Estimated by a model fitted to DFT

| crystal | symmetry | system | functional | remark | result |
|---|---|---|---|---|---|
| monoclinic HfO2 | P21/c | Na on Hf's site next to Nb on Hf's site | ML-HSE06 | - | pairing energy for Fermi level at the host's own trapped hole's level (> 0 is attractive) -0.4 eV |
| diamond cubic Si | Fd-3m | Te on Si's site next to interstitial Cu | ML-estimated HSE06 | - | pairing energy for (Te_Si-Cuᵢ)• formed from Te_Si× + Cuᵢ• (> 0 is attractive) 0.59 eV |
| monoclinic ZrO₂ | - | Si–Sn defect pair (Si_Zr–Sn_Zr) | ML-predicted HSE06 | - | pairing energy for (Si_Zr-Sn_Zr)′′ formed from Si_Zr× + Sn_Zr′′ (> 0 is attractive) 0.66 eV |
| 4H-SiC | P6₃mc | Va_C-mediated Cl_C diffusion, q = -1 | surrogate r2SCAN | - | migration barrier 3.9 eV |
| β-Ga₂O₃ | - | Ti–F defect pair (Ti_Ga–Fᵢ) | surrogate HSE06 | shallow levels aren't counted | (0/-1) charge transition level above the VBM 4.05 eV |
| wurtzite GaN | P63mc | F on N's site next to Re on Ga's site | ML-estimated HSE06 | - | pairing energy for (F_N-Re_Ga)••••• formed from F_N•• + Re_Ga••• (> 0 is attractive) -2.73 eV |
| sapphire (Al₂O₃) | - | Hf–S defect pair (Hf_Al–S_O) | estimated HSE06 | shallow levels aren't counted | (0/-1) charge transition level below the CBM 1.06 eV |